Estimates for ideal, clean interfaces

CoGe₂(201) (Cmce) on a Rh₂P(110) (Fm3̄m) substrate by ML-r²SCAN+rVV10 → ideal work of separation (W_sep) 2.9 J m⁻²
P21/c ZnAs2(100) on Fd-3m C(100) by ML-r²SCAN+rVV10 → ideal work of separation (W_sep) 2.1 J m⁻²
C2/c CaAl4O7(100) on I-4 InPS4(100) by ML-r²SCAN+rVV10 → ideal work of separation (W_sep) 0.7 J m⁻²
ZrTe(101̄0) (P6̄m2) on a ZrB₁₂(100) (Fm3̄m) substrate by ML-r²SCAN+rVV10 → ideal work of separation (W_sep) 0.9 J m⁻²
MnPt(110) (P4/mmm) on an Ir(111) (Fm3̄m) substrate by ML-r²SCAN+rVV10 → ideal work of separation (W_sep) 4.6 J m⁻²
P-6m2 LiPd(0001) on Fm-3m Th(111) by ML-r²SCAN+rVV10 → ideal work of separation (W_sep) 3.4 J m⁻²
film of RuAl(110) on TaC(001) (rock salt type) by ML-r²SCAN+rVV10 (remark: this method has passed no lab check, and failed one on pairs that react) → separation work 3.1 J m⁻²
Ti₃AlC₂(0001) (P6₃/mmc) on a NbAs(101) (I4₁md) substrate by ML-r²SCAN+rVV10 → ideal work of separation (W_sep) 3.7 J m⁻²